According to ML-r²SCAN, monoclinic Nb₇O₁₉B (space group #6) has a shear modulus of elasticity of 63 GPa.
At the ML-r2SCAN+rVV10 level, monoclinic HfLu₂CaSeS₅ (space group #8) shows a shear modulus of elasticity of 31.0 GPa.
At the ML-r²SCAN level, trigonal CrZr₈Hf₇N₄ (space group #156) shows a shear modulus of elasticity of 76 GPa.
According to ML-r2SCAN+rVV10, trigonal IrZnTeO₆ (space group #163) has a shear modulus of elasticity of 59 GPa.
According to ML-r2SCAN+U, orthorhombic MnGe₂SbO₈ (space group #65) has a shear modulus of elasticity of 114 GPa.
At the ML-r²SCAN level, rhombohedral NiEuO₂ (space group #166) shows a shear modulus of elasticity of 34.7 GPa.
According to ML-r²SCAN, monoclinic RuW₄Sc (space group #12) has a shear modulus of elasticity of 118 GPa.
At the ML-r2SCAN+rVV10 level, orthorhombic Sb₂S₃F₃ (space group #38) shows a shear modulus of elasticity of 13.1 GPa.